Rb12GaGe4TaS18 (space group Cm) by ML-r2SCAN+rVV10 => bulk modulus 18.8 GPa
Ti8Sn2Te5As2Se12 (space group C2/m), (15-1) surface by ML-PBEsol => work function 5.12 eV
TmMn2In2 (space group I4/mmm) by ML-r2SCAN => shear modulus 32.9 GPa
La3In on Si(110) by ML-r2SCAN with HSE06 band edges (remark: this method failed a lab check) => electron barrier 0.44 eV
Pt(001) on an orthorhombic perovskite-structured CaZrO3(001) substrate by ML-r2SCAN+rVV10 with HSE06 band edges => electron barrier 2.63 eV
AgAu3Sc4O8 (space group P2/m) by ML-r2SCAN+U and HSE06 => static dielectric constant 13.2
ZrMoO5 (space group P2_1/c), (001) facet by ML-r2SCAN => ionization potential 8.54 eV
HfTi2InW3O5 (space group I-42m) by ML-r2SCAN+rVV10 => shear modulus 82 GPa
Sr2ZrTiO6 (space group P4mm) by ML-r2SCAN => mean electron effective mass 0.79 electron masses
Zr5Co4Si6 (space group I-43d) by ML-PBEsol => predicted band gap 0.00 eV
FrGeCl3 (space group R3m) by ML-r2SCAN+rVV10 => bulk modulus 15.7 GPa
CaMgMnF6 (space group P-31c), (2-1-14) facet by ML-r2SCAN+U => ionization potential 6.28 eV
Ba4Hg3Sn (space group Pmm2) by ML-r2SCAN => predicted band gap 0.00 eV
amorphous Al41Si34La25 oxide by ML-r2SCAN (remark: a learned potential made the glass) => predicted gap with tail states 4.34 eV
TaV2/InAs(100) interface by ML-r2SCAN with HSE06 band edges (remark: this method failed a lab check) => electron barrier -0.30 eV
WCoP (space group Pnma), neutral cobalt vacancy, under cobalt-rich conditions by ML-r2SCAN => formation energy 0.75 eV
amorphous Si88B12 oxynitride with 35% N by ML-r2SCAN (remark: a learned potential made the glass) => static dielectric constant 5.09
Y3O3Te (space group R-3) by ML-r2SCAN => hole mass 2.64 m_e
amorphous Si0.8Sc0.2O1.9 on an InAlAs2 substrate by ML-r2SCAN with hybrid band edges (remark: a learned potential made the glass; this method failed a lab check) => electron barrier 3.14 eV
amorphous Si80K13Zr7 oxide by ML-r2SCAN+rVV10 (remark: a learned potential made the glass) => density 2.38 g/cm³
Bi3SbS6 (space group Cmc2_1) by ML-r2SCAN+rVV10 => hole mass 1.44 m_e
crystalline BaTa gate electrode on amorphous ZrO2 by ML-r2SCAN (remark: a learned potential made the glass; this method failed a lab check) => effective work function 3.46 eV
amorphous Al56Si22Ti15Sr7 oxide by ML-HSE06 (remark: a learned potential made the glass) => predicted gap with tail states 4.62 eV
VRh/GaP(100) interface by ML-r2SCAN with HSE06 band edges (remark: this method failed a lab check) => electron barrier 1.14 eV
crystalline MoTiN2 on amorphous Al2O3 with 2 O/nm² between them by ML-r2SCAN (remark: a learned potential made the glass; this method failed a lab check) => effective work function 4.63 eV
non-crystalline 87MgO-10.2Ta2O5-2.8Al2O3 (mol%) by ML-r2SCAN (remark: a learned potential made the glass) => static dielectric constant 12.7
BaSb2O6 (space group Pbam), V_O migration, ion charge: -2, path: the easiest by ML-r2SCAN on a learned potential's paths => migration barrier 0.76 eV
Ba0.5Sr0.5Zr0.5Hf0.5O3–BaSnO3 heterointerface, (001) orientation, at the in-plane lattice constant of BaSnO3 by an ML model of a dielectric-dependent hybrid+SOC (remark: this method failed a lab check) => electron barrier from the first layer into the second -2.84 eV
Sr2CuPdO5 (space group Cmc2_1), (010) facet by ML-r2SCAN => work function 5.06 eV
1L PtS2 on a Zn(10-10) electrode by ML-r2SCAN+rVV10 with HSE06 band edges (remark: this method failed a lab check) => electron barrier 0.78 eV
CsRb2InPb2Sn2 (space group Pmmn) by ML-r2SCAN+rVV10 => shear modulus 7.7 GPa
Mg3PdAg2In3 (space group P-62m) by ML-r2SCAN => bulk modulus 70 GPa